Estimates, from a fitted model

Columns: ML-estimated ionization energy [eV]; ML-estimated formation energy [eV atom⁻¹]; ML-estimated bulk modulus [GPa]; ML-estimated bandgap [eV]; ML-estimated T_m [K]
RbSnBr3: 6.2 -1.3 16.0 2.20 600
MnZnGa2S5: 6.6 -1.0 53 3.15 1400
AlGa2P3 (Cc): 6.1 -0.61 88 2.33 1700
TeH6C3NCl11: 7.2 -0.34 8.8 3.02 300
AgCdTeF: 5.7 -1.0 54 1.63 1000
I2Cu: 5.8 -0.23 17.6 1.48 650
H6C8N4O: 6.5 0.04 12.6 2.74 490
Ba0.98La0.02SnO3: 6.6 -2.6 169 3.40 2100
KTl2Mo3F12: 5.4 -2.6 36.9 3.56 850
CuCClN: 6.4 -0.03 25.2 4.13 530
Rb3Sb2Ga (C2/c): 2.8 -0.50 15.6 1.02 870
Sr3Sb2 (tristrontium diantimonide): 3.3 -1.1 34.6 1.20 1700
CH6NTiBr3: 6.2 -0.65 11.7 1.87 480
ZrS0.6Se1.4: 6.3 -1.6 37.0 1.24 1500
K0.27Rb0.73I: 6.5 -1.7 11.5 5.68 860
GeH6CBr3N: 6.2 -0.43 10.8 2.85 420